Approximate values: calculated results with some random noise added.

The approximate dielectric-dependent hybrid + SOC value of the electron barrier from β-Ga$_{2}$O$_{3}$ into β-Al$_{1.5}$Ga$_{0.5}$O$_{3}$ for β-Ga2O3/β-Al1.5Ga0.5O3 on β-AlGaO3(010) is about 1.1 eV.
Entry for N on O's site next to Zn on Ga's site in InGaZnO4 (P2/m, an ordered alloy) (remark: N_O–Zn_Ga(+3) may not be converged; the host may rearrange around N_O–Zn_Ga(+2)): approximate HSE06 (2+/3+) triple donor level below the conduction band = 1.28 eV.
When the In$_{0.5}$Ga$_{0.5}$As/InP(001) interface is treated with approximate r²SCAN, the electron barrier from InP into In$_{0.5}$Ga$_{0.5}$As is -0.3 eV.
For the hole injection barrier for an Ir/GaSb (110) Schottky contact (remark: this method failed a lab check: a barrier's change between two contacts on one III–V crystal; this method failed a lab check: a barrier's change between two nitrides or other such compounds on Si or Ge), the approximate r2SCAN with HSE06 band edges value is about -0.2 eV.
Our approximate r2SCAN with HSE06 band edges estimate of the electron injection barrier for a VZn$_{3}$/O-terminated diamond (111) Schottky contact (remark: this method failed its lab check) is 3.95 eV.
For a selenium substitutional on sulfur complexed with a niobium substitutional on molybdenum in 2H-MoS$_{2}$, we find the approximate HSE06 E$_{b}$ (neutral pair from neutral constituents, positive if bound) to be 0.16 eV.
For reference, the approximate HSE06 (0/1+) donor level below the conduction band for a manganese substitutional on gallium complexed with a carbon substitutional on gallium in wurtzite GaN is 1.7 eV.
For Ti on Hf's site next to interstitial O in monoclinic HfO2 (P21/c), the (1+/2+) double donor level above the valence band at the approximate HSE06 level of theory is 1.37 eV.
[approximate dielectric-dependent hybrid + SOC] The hole barrier from β-Al$_{0.25}$Ga$_{1.75}$O$_{3}$ into β-Al$_{0.75}$Ga$_{1.25}$O$_{3}$ for β-Al0.25Ga1.75O3/β-Al0.75Ga1.25O3 on β-Al0.75Ga1.25O3(010) (remark: this method failed a lab check: barrier for holes) is about -0.24 eV.
The approximate r2SCAN+rVV10 prediction for the work of separation per unit area of Pnma NiGe(001) on Pm-3m TbMg(100) is 3.18 J m⁻².
The table lists the approximate HSE06 E$_{b}$ (neutral pair from neutral constituents, positive if bound) for Sr on Hf's site next to Ti on Hf's site in HfO2 (Pca21) (remark: the host may rearrange around Sr_Hf–Ti_Hf(0)) as about 0.2 eV.
The predicted hole barrier from Hg$_{0.125}$Zn$_{0.875}$Te into ZnTe for the HgZnTe (Hg fraction 0.125)/ZnTe interface, (110) orientation, at the in-plane lattice constant of ZnTe, using approximate HSE06 + SOC, is about 0.1 eV.
Entry for the InAlP (In fraction 0.375)/InAlP (In fraction 0.625) interface, (001) orientation, at the in-plane lattice constant of GaAs: approximate HSE06 + SOC electron barrier from In$_{0.375}$Al$_{0.625}$P into In$_{0.625}$Al$_{0.375}$P = about 0.1 eV.
The predicted (0/1+) donor level above the valence band for a tellurium substitutional complexed with a platinum substitutional in diamond cubic Si, using approximate r²SCAN, is 0.4 eV.
